| Formula | Theory | Remark | Result |
|---|---|---|---|
| MnS(100) deposited on ScAl3C3(0001) | ML-r2SCAN+rVV10 with HSE06 band edges | - | VBM of MnS relative to ScAl3C3 -1.7 eV |
| F-43m ZnS(100) on P63/mmc WS2(0001) | ML-r2SCAN+rVV10 with HSE06 band edges | - | VBM of ZnS relative to WS2 -0.1 eV |
| SrCl2(111) deposited on Sr3V2O8(01-12) | ML-r2SCAN+rVV10 with HSE06 band edges | - | VBM of SrCl2 relative to Sr3V2O8 0.1 eV |
| GaP(110) deposited on BaS3(001) | ML-r2SCAN+rVV10 with HSE06 band edges | - | VBM of GaP relative to BaS3 0.8 eV |
| I-42d CaGeN2(110) on P-3m1 SrZn2As2(10-11) | ML-r2SCAN+rVV10 with HSE06 band edges | - | VBM of CaGeN2 relative to SrZn2As2 -1.7 eV |
| PbTi3O7(100) deposited on SnO2(100) | ML-r2SCAN+rVV10 with HSE06 band edges | - | VBM of PbTi3O7 relative to SnO2 2.1 eV |
| LaBr3(11-20) deposited on Ta2O5(110) | ML-r2SCAN+rVV10 with HSE06 band edges | - | VBM of LaBr3 relative to Ta2O5 -0.6 eV |
| BaTe2(101) deposited on InGaSb2(100) [zincblende (110)] | ML-r2SCAN+rVV10 with HSE06 band edges | - | VBM of BaTe2 relative to InGaSb2 -0.4 eV |
| RbLaO2(0001) deposited on AlInAs2(100) [zincblende (110)] | ML-r2SCAN+rVV10 with HSE06 band edges | - | VBM of RbLaO2 relative to AlInAs2 0.6 eV |
| I-42d CuAlS2(110) on P4/nmm AgLaOS(001) | ML-r2SCAN+rVV10 with HSE06 band edges | - | VBM of CuAlS2 relative to AgLaOS -0.5 eV |
| GeS(100) deposited on Ag2SeO4(011) | ML-r2SCAN+rVV10 with HSE06 band edges | - | VBM of GeS relative to Ag2SeO4 1.2 eV |
| AlF3(01-12) deposited on polar orthorhombic ZrO2(210) | ML-r2SCAN+rVV10 with HSE06 band edges | - | VBM of AlF3 relative to ZrO2 -4.1 eV |
| NaBr(100) deposited on SrTiO3(110), coincidence cell 3 | ML-r2SCAN+rVV10 with HSE06 band edges | - | VBM of NaBr relative to SrTiO3 0.1 eV |
| Cs2Se3(110) deposited on Bi2Se3(0001) | ML-r2SCAN+rVV10 with HSE06 band edges | - | VBM of Cs2Se3 relative to Bi2Se3 0.7 eV |
| BP(110) deposited on Ca4P2O(001), coincidence cell 2 | ML-r2SCAN+rVV10 with HSE06 band edges | - | VBM of BP relative to Ca4P2O -0.5 eV |
| K3AuO(110) deposited on GdTaO4(010) | ML-r2SCAN+rVV10 with HSE06 band edges | 4f levels left out | VBM of K3AuO relative to GdTaO4 4.4 eV |